crystal & theory & interfacial energy [J m⁻²] \\
\hline
β-Ga$_2$O$_3$(100)–Pt$_3$Pb interface & ML-r²SCAN & 1.2 \\
4H-SiC(000$\bar{1}$)–Er$_3$Si$_5$ interface & ML-r²SCAN & 1.4 \\
AlGaSb$_2$(110)–Zr$_2$Pd interface & ML-r²SCAN & 0.1 \\
Si(001)–ZrC interface & ML-r²SCAN & 1.1 \\